Values estimated by a neural network for known or invented materials (not first-principles results):

Within ML-r2SCAN+U, CeGeO4 (Cmmm) is found to have a predicted direct band gap of 1.87 eV.
As4CdSb2Ti (No. 82) was studied in ML-DFT-r2SCAN, where its effective longitudinal optical phonon frequency equals 22.0 meV.
Within ML-r2SCAN+rVV10 shifted to the HSE06 gap, Br4IRb5 (No. 71) is found to have a predicted blueshift of the absorption onset from the bandgap of 0.112 eV.
InNi4O12Ta2Y (No. 15) (300 K) was studied in ML-r2SCAN+U, where its lattice heat conductivity equals 4.1 W/m-K.